Rough figures, taken from calculations and perturbed at random

With approximate HSE06, we obtain for B on Al's site next to interstitial H in wurtzite AlN [P63mc] an E_bind (Fermi energy at the valence band edge, positive if bound) of 0.48 eV.
With approximate HSE06, we obtain for the (Cu_{Ga}–N_{As}) defect complex in zincblende GaAs an E_bind (neutral pair from neutral constituents, positive if bound) of 0.3 eV.
Calculations on the (Sr_{Zr}–Y_{Zr}) defect complex in monoclinic ZrO₂ [P2₁/c] with approximate HSE06 (remark: the host may rearrange around Sr_Zr–Y_Zr(0); the host may rearrange around Sr_Zr(0)) yield an E_bind (neutral pair from neutral constituents, positive if bound) of 0.85 eV.
Calculations on the (As_{Si}–Cᵢ) defect complex in diamond cubic Si with approximate HSE06 yield an E_bind (As_{Si}⁺ + Cᵢ⁰ → (As_{Si}-Cᵢ)⁺, positive if bound) of 0.03 eV.
Calculations on C on O's site next to interstitial F in monoclinic HfO2 [P21/c] with approximate HSE06 (remark: C_O–F_i can rearrange into a lower defect; the host may rearrange around F_i(0); F_i can rearrange into a lower defect) yield an E_bind (neutral pair from neutral constituents, positive if bound) of 3.7 eV.
Calculations on S on N's site next to Zn on Ga's site in wurtzite GaN [P63mc] with approximate HSE06 yield an E_bind (S_{N}⁺ + Zn_{Ga}⁻ → (S_{N}-Zn_{Ga})⁰, positive if bound) of 0.68 eV.
Calculations on the (Mg_{B}–Mg_{B}) defect complex in zincblende BN with approximate HSE06 yield an E_bind (neutral pair from neutral constituents, positive if bound) of 0.38 eV.
With approximate HSE06, we obtain for the (Al_{In}–Hᵢ) defect complex in bixbyite In₂O₃ [Ia3̄] an E_bind (Al_{In}⁰ + Hᵢ⁺ → (Al_{In}-Hᵢ)⁺, positive if bound) of -0.17 eV.
With approximate HSE06, we obtain for the (N_{O}–O_{N}) defect complex in sinoite (Si₂N₂O) (remark: some electrons of O_N(-3) may be the host's own) an E_bind (Fermi energy at the conduction band edge, positive if bound) of -0.44 eV.
Calculations on the (Ge_{Si}–Fᵢ) defect complex in alpha-quartz SiO₂ with approximate HSE06 (remark: Ge_Si–F_i(+1) can rearrange into a lower defect; Ge_Si–F_i can rearrange into a lower defect; F_i(+1) can rearrange into a lower defect; F_i can rearrange into a lower defect) yield an E_bind (Ge_{Si}⁰ + Fᵢ⁺ → (Ge_{Si}-Fᵢ)⁺, positive if bound) of 0.2 eV.
Calculations on the (Y_{Ti}–Hᵢ) defect complex in anatase (TiO₂) with approximate HSE06 yield an E_bind (Y_{Ti}⁻ + Hᵢ⁺ → (Y_{Ti}-Hᵢ)⁰, positive if bound) of 0.35 eV.